Learned estimates of DFT results for possibly hypothetical materials (not calculations)

* cubic BAs(110) grown on orthorhombic Au₂O₃(010), coincidence cell 3: ML-r2SCAN+rVV10 with HSE06 band edges valence offset (film less substrate) 0.9 eV
* 2L-TaI: ML-r2SCAN+rVV10 (remark: this method failed a lab check) work of separation 0.31 J/m²
* a-Sb₅₄Ti₆Te₃₁S₉: ML-r2SCAN+rVV10 (remark: a learned potential made the glass) Young's modulus 26 GPa
* Rb4ThMo4O16 (space group C2/c), interstitial Cu: ML-r2SCAN with HSE06 band edges (remark: further charges may be stable) transition level above valence band (+1/0) 3.9 eV
* ReBr₄ (space group P2/c, #13), (001) face, from the bulk band edges: ML-r2SCAN+rVV10 ionization potential 6.4 eV
* Os(0001) deposited on bismite-structured Bi₂O₃(−101): ML-r2SCAN+rVV10 (remark: this method failed a lab check) work of separation 1.3 J/m²
* TiTaAl2 (space group Fm-3m), (221) surface: ML-r2SCAN work function 4.1 eV
* RbW₂O₆F (space group C2, #5), (110) face: ML-r2SCAN+rVV10 ionization potential 7.4 eV